* Y3Al4V6ZnCo2 in P63/mmc, (10-11) surface: ML-r2SCAN surface formation energy 1.79 J/m2
* Si$_{1-x}$Ge$_x$ (x = 0.84375)–Si$_{1-x}$Ge$_x$ (x = 0.78125) heterointerface, (001) orientation, at the in-plane lattice constant of Si: ML-HSE06+SOC (remark: this method failed a lab check) valence band discontinuity ΔE$_v$ (positive if higher in Si$_{0.15625}$Ge$_{0.84375}$) 0.07 eV
* LiSH·H2O in C2/m: ML-r2SCAN optical dielectric constant calculated with r2SCAN 2.57
* amorphous sodium aluminum magnesium zirconium oxide (Na$_{0.39}$Al$_{0.31}$Mg$_{0.18}$Zr$_{0.12}$O$_{1.08}$): ML-r2SCAN+rVV10 (remark: a learned potential made the glass) density (d) 3.07 g cm⁻³
* Y2CaAg2 in P4/mbm, neutral Ca vacancy, Ca-rich: ML-r2SCAN E$_f$ 1.55 eV
* amorphous Y53Si29Ti18 oxide: ML-r2SCAN (remark: a learned potential made the glass) energy of formation (E$_{form}$) -3.43 eV/atom
* ML GeS contacted by Td-WTe$_2$: ML-r2SCAN+rVV10 with HSE06 band edges (remark: this method failed a lab check) n-type Schottky barrier 1.58 eV
* Cr(110) on Mg-ended KMgF3(001) (cubic perovskite structure): ML-r2SCAN+rVV10 with HSE06 band edges n-type Schottky barrier 3.87 eV
* Ga$_2$BeO$_4$(100) surface in Fd$\bar{3}$m: an ML model of the study of adsorption in HSE06 (starting from r2SCAN's structures) adsorption energy E$_{ads}$ of F at the HSE06 level 1.18 eV
* InAs–Al$_{0.25}$Ga$_{0.75}$As$_{0.75}$Sb$_{0.25}$ heterointerface, (001) orientation, at the in-plane lattice constant of InP: ML-HSE06+SOC (remark: this method failed a lab check) conduction band discontinuity ΔE$_c$ (positive if higher in Al$_{0.25}$Ga$_{0.75}$As$_{0.75}$Sb$_{0.25}$) 0.68 eV
* a-Se-Ge-Sb-As (31 at.% Ge, 15 at.% Sb and 5 at.% As, balance Se): ML-r2SCAN+D3 (remark: a learned potential made the glass) energy of formation (E$_{form}$) -0.11 eV/atom
* a-Se-Si-Ga (14 at.% Si and 11 at.% Ga, balance Se): ML-r2SCAN+D3 (remark: a learned potential made the glass) predicted energy gap excluding band tails 1.62 eV
* NbAu$_3$Te$_4$ in P$\bar{4}$3m, Mo on the Nb site: ML-r2SCAN+rVV10 with HSE06 band edges (remark: further charges may be stable) charge-state transition level (+/0) referenced to the VBM 0.73 eV
* Sn (100)/Ti$_2$N (110): ML-r2SCAN+rVV10 (remark: this method failed a lab check) ideal work of separation 2.71 J/m2
* Pd$_6$ReCrSr$_2$ in Fm$\bar{3}$m: ML-r2SCAN+U heat of formation -0.29 eV/atom
* β-(In$_x$Ga$_{1-x}$)$_2$O$_3$ (x = 0.125)–β-(Al$_x$In$_{1-x}$)$_2$O$_3$ (x = 0.75) heterointerface, ($\bar{2}$01) orientation, at the in-plane lattice constant of β-Al$_{0.25}$Ga$_{1.75}$O$_3$: an ML model of a dielectric-dependent hybrid+SOC (remark: this method failed a lab check) valence band discontinuity ΔE$_v$ (positive if higher in β-In$_{0.25}$Ga$_{1.75}$O$_3$) 0.19 eV